compound & functional & remark & static dielectric constant \\
\hline
a-Ga₀.₄₇Hf₀.₄₃Ta₀.₁O₁.₄₁₂N₀.₂₆₉ & ML-r2SCAN & a learned potential made the glass & 16.7 \\